Estimates, from a fitted model

For each compound: ML-estimated band gap [eV]; ML-estimated Debye temperature [K]
Ba2Hg0.9Cd0.1S5: 2.42 200
Hg7.5As4Br5.7Au0.3: 1.68 130
Al2Cd3Br8: 3.59 130
Cs0.8Se0.2Br: 3.28 110
Ca3(OBr)2: 5.92 310
Hg0.4Cd0.1In2.25Ag0.25Te4: 0.66 160
HoFe0.04Co0.96B5O10: 3.91 730
ZnNi0.75Sc0.25SO: 1.53 360
NaErS1.8V0.2: 1.70 290
KZrAgS3 [Pnma]: 1.86 240
Ag2I2H5C3ON4: 3.07 170
CaEu2S6Se2O: 1.54 230
RbBeP: 2.03 350
CeKSe3 [P63cm]: 1.64 190
WS1.77Se0.23: 1.98 260
CeOSbS2: 0.97 260
CsYHgSe2.9Te0.1 [Cmcm, #63]: 2.39 160
Co2ReO5: 1.56 380
NdGaGe1.2Ti0.8O7: 3.69 450
CsSn0.3Ge0.7I3 [R3m, #160]: 1.57 120
Gd2MnCrO6 [Pnma, #62]: 1.48 460
I2O7 [Pbca]: 3.16 280
CSe2: 3.09 110
BiOBr0.8Cl0.2: 2.77 170